To the reader: each result here is what a machine-learned model estimates the named functional would give, not a calculation or measurement. Some random noise has been added.

For the work of separation (relaxed, with the impurity staying on whichever surface gives the lower energy) for the Cu(111)-on-ZrO2-ended cubic perovskite-type BaZrO3(001) interface carrying an amount of Al equivalent to 0.60 ML (remark: this method failed a lab check: a work of adhesion's change between two substrates), the estimated r2SCAN+rVV10 value is 1.41 J/m2.
The estimated r2SCAN+rVV10 number for the relaxed film-substrate work of separation of the Al(111)/rutile-type MgF2(110) interface with 8.8 Cr atoms per square nanometre (remark: this method failed a lab check: a work of adhesion's change between two substrates) is 0.8 J/m2.
In estimated r2SCAN, the segregation energy (dopant energy at the best interface site minus that inside the semiconductor) associated with an extra Ti atom between lattice sites at the W/Ge(001) interface (remark: an idealized interface) is -2.63 eV.
Question: For an interface between Os (hcp) and Si(111) containing a single Ti interstitial (remark: an idealized interface), what is the interface segregation energy (lowest-energy interface site minus semiconductor bulk site) in estimated r2SCAN? Answer: -2.6 eV.
Entry for the interface between Cu(001) and SiO2(101) (α-cristobalite structure) containing a sheet density of 7.3e14 Si atoms per cm² (remark: this method failed a lab check: a work of adhesion's change between two substrates): estimated r2SCAN+rVV10 impurity-modified work of separation = about 0.4 J/m2.
The predicted pair stabilization energy (energy saved by combining two neutral defects into a neutral complex) for the C_S substitutional defect next to the As-on-S substitution in bulk 2H-MoS2, using estimated HSE06, is 0.3 eV.
Question: For Pt(111) on β-YF3-type YF3(010) with 2.7 atoms/nm² of H trapped beneath the film (remark: this method failed a lab check: a work of adhesion's change between two substrates), what is the film-substrate work of separation (including relaxation, with the impurity remaining on the surface where it is more stable) in estimated r2SCAN+rVV10? Answer: 0.3 J/m2.
For a system consisting of Au at an interstitial site in the first coordination shell of an interstitial Pt atom in hafnon, HfSiO4, the estimated HSE06 pair binding strength (energy by which the neutral pair lies below its separate neutral constituents) is 3.85 eV.
Estimated r2SCAN | an extra Mn atom between lattice sites at the interface of Zr5Ge3 (Mn5Si3 type) on SiGe(001) (remark: an idealized interface) | dopant segregation energy (best interface site relative to the semiconductor interior, negative if the interface is preferred) | -2.8 eV
In the case of the Bi(0001)-on-Al-ended 211 MAX-type V2AlC(0001) interface carrying F impurities at 1.4e15 cm⁻² (remark: this method has passed no lab check, and failed one on pairs that react), the relaxed separation work from estimated r2SCAN+rVV10 is 0.4 J/m².
Within the estimated HSE06 approximation, the pair stabilization energy (energy saved by combining two neutral defects into a neutral complex) for the first-neighbour pair formed by the B_Zr substitutional defect and substitutional Ni on the Zr site in monoclinic ZrO2 takes the value 0.2 eV.
What does estimated HSE06 give for the trapping energy (energy released when the neutral cluster binds one more neutral interstitial) of the defect in silicon made by adding Au at an interstitial site to a vacant site bordered by two Ga in substitutional positions? about 4.9 eV.
The estimated r2SCAN prediction for the dopant segregation energy of amorphous Sc0.9Hf0.1O1.55 on Si(001) with the Sn-on-Si substitution at the interface (remark: an idealized interface; a learned potential made the glass) is 0.0 eV.
